fcc Pt (111) contact to monoclinic Y₂Si₂O₇ (110) by ML-r²SCAN+rVV10 with HSE06 band edges (remark: this method failed a lab check) => ΦBn 3.19 eV
tetragonal VNi₃ (001) contact to orthorhombic GeS (001) by ML-r²SCAN+rVV10 with HSE06 band edges (remark: this method failed a lab check) => ΦBn 0.95 eV
cubic Ca (100) contact to cubic SrO (100) by ML-r²SCAN+rVV10 with HSE06 band edges (remark: this method failed a lab check) => ΦBn 0.37 eV
tetragonal NbP (001) contact to cubic LiCl (100), lattice match 2 by ML-r²SCAN+rVV10 with HSE06 band edges (remark: this method failed a lab check) => ΦBn 2.70 eV
cubic VN (100) contact to tetragonal ZrO₂ (001) by ML-r²SCAN+rVV10 with HSE06 band edges (remark: this method failed a lab check) => ΦBn 1.23 eV
fcc Au (100) contact to monoclinic BaBiO₃ (101̄) by ML-r²SCAN+rVV10 with HSE06 band edges (remark: this method failed a lab check) => ΦBn 0.08 eV
tetragonal NbTe₄ (100) contact to orthorhombic BeSiN₂ (010) by ML-r²SCAN+rVV10 with HSE06 band edges (remark: this method failed a lab check) => ΦBn 4.17 eV
tetragonal W₂B (001) contact to monoclinic Ag₂ZnSiO₄ (010) by ML-r²SCAN+rVV10 with HSE06 band edges (remark: this method failed a lab check) => ΦBn 0.11 eV
cubic LaTe (100) contact to ferroelectric orthorhombic HfO₂ (210) by ML-r²SCAN+rVV10 with HSE06 band edges (remark: this method failed a lab check) => ΦBn 1.19 eV
cubic TaIr₃ (111) contact to chalcopyrite ZnSnSb₂ (110) by ML-r²SCAN+rVV10 with HSE06 band edges (remark: this method failed a lab check) => ΦBn 0.11 eV
orthorhombic HfSi (110) contact to BaPbSe₂ (110) [Cmcm] by ML-r²SCAN+rVV10 with HSE06 band edges (remark: this method failed a lab check) => ΦBn 0.11 eV
trigonal PtSe₂ (0001) contact to monoclinic Ga₂S₃ (010) by ML-r²SCAN+rVV10 with HSE06 band edges (remark: this method failed a lab check) => ΦBn 1.91 eV
tetragonal PdHg (110) contact to hexagonal WSe₂ (0001) by ML-r²SCAN+rVV10 with HSE06 band edges (remark: this method failed a lab check) => ΦBn 0.52 eV
Fm-3m ZrB12(110) on R-3m Bi2Te2Se(0001) by ML-r²SCAN+rVV10 with HSE06 band edges (remark: this method failed a lab check) => ΦBn -0.69 eV
bcc Mo (100) contact to cubic BaSe (100) by ML-r²SCAN+rVV10 with HSE06 band edges (remark: this method failed a lab check) => ΦBn 0.20 eV
P63/mmc Ti2AlC(0001) on P4/nmm SnO(001) by ML-r²SCAN+rVV10 with HSE06 band edges (remark: this method failed a lab check) => ΦBn -0.12 eV
fcc Cu (111) contact to cubic Li₂Se (110) by ML-r²SCAN+rVV10 with HSE06 band edges (remark: this method failed a lab check) => ΦBn 1.25 eV
rhombohedral MoB₂ (101̄4) contact to cubic Si (110) by ML-r²SCAN+rVV10 with HSE06 band edges (remark: this method failed a lab check) => ΦBn 0.52 eV
P63/mmc Ru(10-10) on P21/c Pb2O3(10-1) by ML-r²SCAN+rVV10 with HSE06 band edges (remark: this method failed a lab check) => ΦBn 0.34 eV
orthorhombic FeAl₃Si₂ (001) contact to rock-salt MgO (100) by ML-r²SCAN+rVV10 with HSE06 band edges (remark: this method failed a lab check) => ΦBn 2.36 eV
α-Ti₃AlC₂ (0001) contact to hexagonal Sc₂O₂S (0001) by ML-r²SCAN+rVV10 with HSE06 band edges (remark: this method failed a lab check) => ΦBn 0.43 eV
P63/mmc Mg(0001) on I4/mmm Ba4As2O(001) by ML-r²SCAN+rVV10 with HSE06 band edges (remark: this method failed a lab check) => ΦBn 0.12 eV
cubic AcH₂ (111) contact to cubic CuI (110) by ML-r²SCAN+rVV10 with HSE06 band edges (remark: this method failed a lab check) => ΦBn 0.79 eV
P41212 Ti5Si4(001) on Fm-3m Rb2TeCl6(100) by ML-r²SCAN+rVV10 with HSE06 band edges (remark: this method failed a lab check) => ΦBn 0.94 eV
C15 MgCu₂ (110) contact to tetragonal BaO₂ (001) by ML-r²SCAN+rVV10 with HSE06 band edges (remark: this method failed a lab check) => ΦBn 1.70 eV
tetragonal TiAl (110) contact to rhombohedral MoS₂ (0001) by ML-r²SCAN+rVV10 with HSE06 band edges (remark: this method failed a lab check) => ΦBn 0.54 eV
Fm-3m ThP(100) on Ia-3 La2O3(110) by ML-r²SCAN+rVV10 with HSE06 band edges (remark: this method failed a lab check) => ΦBn 0.78 eV
cubic MgAg (111) contact to cubic BeS (100), lattice match 2 by ML-r²SCAN+rVV10 with HSE06 band edges (remark: this method failed a lab check) => ΦBn 1.49 eV
cubic MgPd (100) contact to cubic BaS (100) by ML-r²SCAN+rVV10 with HSE06 band edges (remark: this method failed a lab check) => ΦBn 0.64 eV
tetragonal TaAs (001) contact to tetragonal InGaAs₂ (001) [zincblende (100)] by ML-r²SCAN+rVV10 with HSE06 band edges (remark: this method failed a lab check) => ΦBn 0.15 eV
orthorhombic LaRh (010) contact to orthorhombic SrGa₂Te₄ (110), lattice match 2 by ML-r²SCAN+rVV10 with HSE06 band edges (remark: this method failed a lab check) => ΦBn -0.01 eV
fcc Al (100) contact to fluorite-type HgF₂ (111) by ML-r²SCAN+rVV10 with HSE06 band edges (remark: this method failed a lab check) => ΦBn -0.30 eV